Estimates from a network trained on simulations for known or invented materials

ML-r2SCAN+rVV10 run on amorphous Ge34Fe20Bi46 (remark: a learned potential made the glass) finished: energy of formation from the elements = 0.20 eV per atom
ML-r2SCAN meta-GGA run on Zr2Cu on gallium arsenide (100) finished: interface energy per unit area = -0.88 J m-2
ML-r2SCAN+rVV10 run on rhombohedral InGe2SbTe6 in R3, #146, (10-11) slab finished: ionisation energy = 5.15 eV
ML-HSE06 hybrid DFT run on tetragonal Ni2Zn2H2O5 in I-4m2, #119 finished: estimated VBM–CBM gap = 2.97 eV
ML-RPBE run on rhombohedral ScYTe3 in R3m, #160, (11-20) slab finished: adsorption energy of atomic hydrogen at the GGA-RPBE level = 0.40 eV
ML-r2SCAN meta-GGA run on orthorhombic Lu6Ca4O13 in Iba2, #45 (remark: without LO-TO splitting) finished: highest-frequency Γ mode without LO–TO splitting = 669 1/cm
ML-r2SCAN meta-GGA run on orthorhombic Ru2YBC in Cmcm, #63 finished: electron-phonon resistivity at 300 K = 42.9 micro-ohm cm
ML-r2SCAN meta-GGA run on Ti3SnB in P63/mmc finished: estimated VBM–CBM gap = 0.00 eV
ML-r2SCAN meta-GGA run on amorphous Co65Nb27Zr4C4 (remark: a learned potential made the glass; the modulus is about 15% above a fully relaxed glass's) finished: modulus of elasticity = 150 GPa
ML-r2SCAN meta-GGA run on crystalline HfZr on a-Al2O3 (remark: a learned potential made the glass) finished: work of separation with slabs frozen at the interface geometry = 4.02 J m-2
ML-r2SCAN meta-GGA run on orthorhombic RuRh3Ge5 in Cmcm, #63 finished: shear modulus of elasticity = 71 GPa
ML-r2SCAN+rVV10 run on monoclinic K2Na2As2S6 in C2/m, #12 finished: conduction-band effective mass = 0.70 m₀
ML-r2SCAN+rVV10 run on Zn(0001) on NaTaO3(120) (orthorhombic perovskite structure) (remark: this method failed a lab check) finished: W_sep = 0.42 J m-2
ML-r2SCAN meta-GGA run on largely disordered Ru3Pt on amorphous HfO2 (remark: a learned potential made the glass) finished: work of separation with slabs frozen at the interface geometry = 1.75 J m-2
ML-r2SCAN+rVV10 run on amorphous Si51B26Al16P7 oxide (remark: a learned potential made the glass) finished: energy of formation from the elements = -2.83 eV per atom
ML-r2SCAN meta-GGA run on triclinic Ca2I2O7 in P-1, #2 finished: static relative permittivity = 10.1
ML-r2SCAN meta-GGA run on tetragonal CoSr2AsN in P4/mmm, #123, (111) slab finished: E_vac − EF = 2.96 eV
ML-r2SCAN+rVV10 run on monoclinic MgSrGeS4 in P21/m, #11 finished: conduction-band effective mass = 0.76 m₀
ML-r2SCAN meta-GGA run on amorphous 45Ta2O5–35B2O3–11Al2O3–9La2O3 (mol%) (remark: a learned potential made the glass) finished: ε(0) = 12.1
ML-r2SCAN with HSE06 band edges run on Zr2Pd on InGaP2(001) (remark: this method failed a lab check) finished: Ec − EF at the interface = 0.68 eV
ML-HSE06+SOC run on interface of In0.3125Al0.5Ga0.1875N with AlxGa1−xN (x = 0.4375), (10−10) orientation, at the in-plane lattice constant of In0.125Al0.875N (remark: this method failed a lab check) finished: conduction band offset Ec(Al0.4375Ga0.5625N) − Ec(In0.3125Al0.5Ga0.1875N) = 0.86 eV
ML-r2SCAN+rVV10 run on orthorhombic Ac2Se3 in Pnma, #62, neutral Ac vacancy, Ac-rich chemical potentials finished: formation energy E_f = 8.12 eV
an ML model of the study of a defect (r2SCAN, against HSE06's band edges) run on Ca6HfO8 in Fm-3m, Rh on Ca's site (remark: further charges may be stable) finished: defect formation energy for a midgap Fermi level, minimized over the allowed atomic chemical potentials = 1.20 eV
ML-r2SCAN meta-GGA run on BaCr2S4 in Pmmn finished: mh = 3.20 m₀